Estimated by a model fitted to DFT

At the ML-r2SCAN+rVV10 level, the orthorhombic Ru5Si3(100)/fluorite-type PrH2(111) interface shows an interfacial work of separation of 3 J m⁻². According to ML-r2SCAN+rVV10, the body-centered tetragonal In(001)/sulvanite-type Cu3TaTe4(100) interface (remark: this method failed a lab check: work of separation) has an interfacial work of separation of 0.7 J m⁻². According to ML-r2SCAN+rVV10, RuAl(110) on top of OsO2(110) (rutile structure) (remark: this method has passed no lab check, and failed one on pairs that react) has an interfacial work of separation of 2.8 J m⁻². At the ML-r2SCAN+rVV10 level, the α-W(110)/γ′-Cu3Al(100) interface shows an interfacial work of separation of 4.2 J m⁻².